Surrogate-model predictions

Boron on the hafnium site complexed with barium on the hafnium site (B_Hf–Ba_Hf) in m-HfO2 was studied in ML-estimated HSE06, where its binding energy ((B_Hf-Ba_Hf)× from B_Hf× + Ba_Hf×, energy released on pairing) equals 2.32 eV.
Within estimated HSE06, antisite silicon on the carbon sublattice complexed with a vacancy on the carbon sublattice (Si_C–V_C) in 4H-SiC (remark: shallow levels aren't counted) is found to have a (-2/-1) CTL above the VBM of 2.74 eV.
Ga on Al's site next to interstitial Ni in alpha-Al2O3 (space group R-3c) was studied in ML-HSE06, where its binding energy (neutral pair from neutral constituents, energy released on pairing) equals 0.32 eV.